# Predictions of a model fitted to DFT (not calculations)

cubic iridium(100) on a tetragonal silver hexafluorotantalate (001) substrate; ML-r2SCAN+rVV10; closest atomic contact across the interface: 2.36 Å
orthorhombic Na2PtO2(010) on a tetragonal Cu2HgGeS4(001) substrate; ML-r2SCAN+rVV10; closest atomic contact across the interface: 2.06 Å
tetragonal gold(I) iodide (001) on a monoclinic beryllium diphosphide (11-1) substrate; ML-r2SCAN+rVV10; closest atomic contact across the interface: 3.06 Å
cubic lanthanum dihydride (111) on a rhombohedral Y6WO12(01-12) substrate; ML-r2SCAN+rVV10; closest atomic contact across the interface: 2.22 Å
Pnnm CuSe2(101) on C2/m Ga2O3(100); ML-r2SCAN+rVV10; closest atomic contact across the interface: 2.92 Å
bcc lithium(100) on a WC-type molybdenum phosphide (10-11) substrate; ML-r2SCAN+rVV10; closest atomic contact across the interface: 2.38 Å
tetragonal nickel fluoride (100) on a hexagonal tungsten diselenide (0001) substrate; ML-r2SCAN+rVV10; closest atomic contact across the interface: 3.08 Å
hexagonal tantalum disulfide (0001) on an orthorhombic Ir2Si(100) substrate; ML-r2SCAN+rVV10; closest atomic contact across the interface: 2.29 Å
tetragonal CoPt(101) on a titanium disilicide (111) [Fddd] substrate, fit 2; ML-r2SCAN+rVV10; closest atomic contact across the interface: 2.26 Å
F-43m GaSb(110) on Fm-3m GeTe(100); ML-r2SCAN+rVV10; closest atomic contact across the interface: 2.67 Å
I4/mmm Sr2TiO4(001) on C2/c Y2GeO5(110); ML-r2SCAN+rVV10; closest atomic contact across the interface: 2.12 Å
bct protactinium(110) on a rhombohedral PdCoO2(0001) substrate, fit 4; ML-r2SCAN+rVV10; closest atomic contact across the interface: 2.49 Å
X1-La2SiO5(010) on a cubic silicon(100) substrate, fit 2; ML-r2SCAN+rVV10; closest atomic contact across the interface: 1.69 Å
tetragonal tellurium dioxide (101) on a monoclinic HZO(102) [ferroelectric hafnia (210)] substrate; ML-r2SCAN+rVV10; closest atomic contact across the interface: 2.00 Å
Pm-3m YMg(110) on I-42d SiO2(110); ML-r2SCAN+rVV10; closest atomic contact across the interface: 2.06 Å
cubic ScPt3(110) on a cubic aluminum arsenide (110) substrate; ML-r2SCAN+rVV10; closest atomic contact across the interface: 2.35 Å
trigonal BaMg2As2(10-11) on a tantalum nitride (11-20) [P-62m] substrate; ML-r2SCAN+rVV10; closest atomic contact across the interface: 2.06 Å
Pnma GdScO3(100) on Pnma SrHfO3(001); ML-r2SCAN+rVV10; closest atomic contact across the interface: 2.07 Å
P-3m1 SiTe2(01-11) on Amm2 BaTiO3(100); ML-r2SCAN+rVV10; closest atomic contact across the interface: 2.14 Å
trigonal platinum disulfide (0001) on a cubic calcium oxide (100) substrate; ML-r2SCAN+rVV10; closest atomic contact across the interface: 3.10 Å
hexagonal aluminum nitride (10-10) on a cubic gallium phosphide (110) substrate; ML-r2SCAN+rVV10; closest atomic contact across the interface: 1.92 Å
tetragonal niobium tetratelluride (110) on a cubic hafnium nitride (100) substrate; ML-r2SCAN+rVV10; closest atomic contact across the interface: 2.84 Å
Fm-3m PbS(110) on Fm-3m CoSi2(110); ML-r2SCAN+rVV10; closest atomic contact across the interface: 2.24 Å
fcc gold(111) on a rhombohedral scandium chloride (0001) substrate; ML-r2SCAN+rVV10; closest atomic contact across the interface: 3.28 Å